TaOBr3 in C2/m | ML-r²SCAN and r²SCAN+rVV10 | static dielectric constant: 10
rhodium monotelluride on silicon(110) | ML-r2SCAN meta-GGA | interface energy: -0.6 J/m²